# Machine-learning estimates for materials that may not exist (not calculations)

ML-r²SCAN predicts that glassy hafnium lanthanum aluminum oxynitride (La/(Hf+La+Al) = 0.15, Al/(Hf+La+Al) = 0.15, N/(N+O) = 0.24) (remark: a learned potential made the glass) has a low-frequency dielectric constant of 20.9. ML-r²SCAN gives amorphous Sc63Se37 oxide (remark: a learned potential made the glass) a low-frequency dielectric constant of 14.6. ML-r²SCAN predicts that glassy Ta₀.₈₈Ti₀.₁Si₀.₀₂O₂.₄₄ (remark: a learned potential made the glass) has a low-frequency dielectric constant of 19.4. ML-r²SCAN predicts that amorphous Hf35Ni33Ta32 oxide (remark: a learned potential made the glass) has a low-frequency dielectric constant of 17.7. ML-r²SCAN gives glassy S₀.₄₄Ge₀.₂₈Se₀.₂₈ (remark: a learned potential made the glass) a low-frequency dielectric constant of 6.22. ML-r²SCAN predicts that glassy Hf₀.₆₅Sr₀.₂Al₀.₁₅O₁.₇₂ (remark: a learned potential made the glass) has a low-frequency dielectric constant of 15.8. ML-r²SCAN gives amorphous Si76K11Al7La6 oxide (remark: a learned potential made the glass) a low-frequency dielectric constant of 5.56. ML-r²SCAN predicts that amorphous Zn44Ta35Ga21 oxide (remark: a learned potential made the glass) has a low-frequency dielectric constant of 15.0.